Estimated by a model fitted to DFT

ML-estimated r2SCAN+rVV10 predicts that P4/nmm SnO(001) on P4/nmm LiOH(001) has a work of separation of 0.17 J/m².
ML-estimated r2SCAN+rVV10 gives P4/mmm NbIr(101) on Pm-3m VTc(110) a work of separation of 5.42 J/m².
ML-estimated r2SCAN+rVV10 gives a film of orthorhombic PtGe(001) on orthorhombic LaRh(001) a work of separation of 2.61 J/m².
ML-estimated r2SCAN+rVV10 gives a film of delafossite PtCoO2(0001) on hexagonal Re(0001) a work of separation of 7.3 J/m².
ML-estimated r2SCAN+rVV10 gives a film of fcc Al(111) on tetragonal ZrH2(101) a work of separation of 1.9 J/m².
ML-estimated r2SCAN+rVV10 predicts that a film of hexagonal Ta2AlC(0001) on orthorhombic InS(101) (remark: this method failed a lab check: work of separation) has a work of separation of 3.04 J/m².
ML-estimated r2SCAN+rVV10 predicts that a film of tetragonal Nb3B2(110) on cubic LaCd(110) has a work of separation of 3.01 J/m².
ML-estimated r2SCAN+rVV10 predicts that a film of C49 ZrSi2(010) on oP10-CrB4(101) has a work of separation of 3.28 J/m².